A fitted model's guesses (not first-principles results).

formula  symmetry  functional  remark  result
KMgF3(110)/Sm2O2S(01-11)  -  ML-r²SCAN+rVV10 with HSE06 band edges  4f levels left out  CBM of KMgF3 relative to Sm2O2S 1.30 eV
thorium titanium oxide Th2TiO6  P2_12_12_1, No. 19  ML-r²SCAN shifted to the HSE06 gap  -  RI at 589 nm 2.17